Machine-learning estimates for real and hypothetical materials.

With ML-r2SCAN meta-GGA, we obtain for RhMg2SbO6 (R3) an energy separation between the two lowest conduction bands of 0.42 eV.

With ML-r2SCAN meta-GGA, we obtain for CaPaSbO6 (P-31c) an energy separation between the two lowest conduction bands of 0.01 eV.

With ML-r2SCAN+rVV10, we obtain for Sr2MgSbAs (Cmc21) an energy separation between the two lowest conduction bands of 0.55 eV.

Calculations on C$_{22}$H$_{40}$N$_{14}$S$_4$ (P$\bar{1}$) with ML-r2SCAN+rVV10 yield an energy separation between the two lowest conduction bands of 0.14 eV.

Calculations on ScPS$_4$ (P2$_1$/c) with ML-r2SCAN+rVV10 yield an energy separation between the two lowest conduction bands of 0.13 eV.

Calculations on Ba$_5$I$_2$O$_{12}$ (Pnma) with ML-r2SCAN meta-GGA yield an energy separation between the two lowest conduction bands of 0.15 eV.

Calculations on LiScBr4 (C2/c) with ML-r2SCAN+rVV10 yield an energy separation between the two lowest conduction bands of 0.01 eV.

Calculations on Cs3AgBi4Pd4O12 (C2/m) with ML-r2SCAN meta-GGA yield an energy separation between the two lowest conduction bands of 0.37 eV.

Calculations on S$_2$O$_3$F$_2$ (P$\bar{1}$) with ML-r2SCAN+rVV10 yield an energy separation between the two lowest conduction bands of 0.09 eV.

Calculations on Ca$_4$Ni$_3$O$_{10}$ (P2$_1$/c) with ML-r2SCAN meta-GGA yield an energy separation between the two lowest conduction bands of 0.00 eV.

Calculations on MgBeAl$_6$S$_{11}$ (C2/m) with ML-r2SCAN meta-GGA yield an energy separation between the two lowest conduction bands of 0.33 eV.

With ML-r2SCAN meta-GGA, we obtain for Fr$_5$BiMo$_4$O$_{16}$ (C2/c) an energy separation between the two lowest conduction bands of 0.00 eV.